* film of cubic VH$_{2}$(110) on orthorhombic BeSiN$_{2}$(010): ML-r²SCAN+rVV10 with HSE06 band edges (remark: this method failed a lab check) barrier height Φ$_{Bn}$ 3.39 eV
* P63/mmc SrIn2P2(0001) on P42/mnm TiO2(100): ML-r²SCAN+rVV10 with HSE06 band edges VBO (SrIn$_{2}$P$_{2}$ − TiO$_{2}$) 2.79 eV
* pyrochlore In$_{2}$Ge$_{2}$O$_{7}$, H replacing O ($\mathrm{H_{O}}$): ML-HSE06 hybrid DFT (remark: further charges may be stable) charge-state transition level (0/1+) referenced to the VBM 3.09 eV
* NiInAtO6 [P213], (100) surface: ML-r²SCAN+U ionization energy 6.91 eV
* Hf$_{3}$VSe$_{8}$ [R-3m, no. 166]: ML-HSE06 hybrid DFT predicted bandgap 0.00 eV
* Sr$_{3}$RuGa$_{3}$Sn$_{2}$ [P-6m2, no. 187]: ML-r2SCAN meta-GGA bare plasma frequency ω$_{pl}$ 3.16 eV
* amorphous Si94Nb6 oxynitride with 19% N: ML-r²SCAN with HSE06's shift (remark: a learned potential made the glass; this method failed a lab check) predicted Tauc-plot optical bandgap 4.21 eV
* ZnScInTe$_{3}$ [Cmcm, no. 63]: ML-r²SCAN+rVV10 predicted bandgap 0.77 eV
* Ba$_{x}$Sr$_{1-x}$TiO$_{3}$ (x = 0.5)/Na$_{x}$Ag$_{1-x}$SbO$_{3}$ (x = 0.5) interface, coherently strained to (001)-oriented AgSbO$_{3}$: an ML model of a dielectric-dependent hybrid with spin–orbit coupling (remark: this method failed a lab check) VBO (Ba$_{0.5}$Sr$_{0.5}$TiO$_{3}$ − Na$_{0.5}$Ag$_{0.5}$SbO$_{3}$) -0.27 eV
* ZnSeO4 [Ccc2]: ML-r2SCAN meta-GGA average electron effective mass 0.43 m_0
* Na3Y2MoO6 [C2/m]: ML-r²SCAN+U compression modulus 98 GPa
* Ag$_{6}$Zn$_{6}$Bi(011) [Immm, no. 71]: ML-r2SCAN meta-GGA surface energy γ 0.77 J/m2